Estimates for ideal, clean interfaces

At the ML-r²SCAN+rVV10 level, Cs₂SnCl₆(100) grown on CdSnAs₂(110) shows a work of separation of 0.19 J/m².
According to ML-r²SCAN+rVV10, Be(0001) on a BaO-ended cubic perovskite-structured BaSnO₃(001) substrate (remark: this method failed a lab check: a work of adhesion's change between two substrates) has a work of separation of 0.78 J/m².
According to ML-r²SCAN+rVV10, CrO₂(110) grown on Zr₂N₂S(0001) (remark: this method failed a lab check: work of separation) has a work of separation of 1.27 J/m².
At the ML-r²SCAN+rVV10 level, NbO(100) grown on Cu(110) shows a work of separation of 3.1 J/m².
According to ML-r²SCAN+rVV10, Bi₂Ru₂O₇(100) grown on Ca₃VN₃(100) (remark: this method failed a lab check: work of separation) has a work of separation of 2.05 J/m².
At the ML-r²SCAN+rVV10 level, I-43d Y2C3(100) on I41/amd BaCu2O2(001) (remark: this method failed a lab check: work of separation) shows a work of separation of 2.03 J/m².
At the ML-r²SCAN+rVV10 level, Ru(10-10) grown on PaAs(100) shows a work of separation of 4.55 J/m².
At the ML-r²SCAN+rVV10 level, Nd₂O₂Se(01-11) grown on NdS₂(100) shows a work of separation of 1.19 J/m².
According to ML-r²SCAN+rVV10, PtSe₂(0001) grown on RhSi(111) has a work of separation of 1.76 J/m².
According to ML-r²SCAN+rVV10, F-43m AlSb(111)B on R-3m Bi4Te3(10-14) has a work of separation of 0.93 J/m².
At the ML-r²SCAN+rVV10 level, Ta₂Si(112) grown on KInTe₂(100) (remark: this method failed a lab check: work of separation) shows a work of separation of 1.6 J/m².
According to ML-r²SCAN+rVV10, R-3m KTbS2(0001) on F-43m BeS(111)B has a work of separation of 0.38 J/m².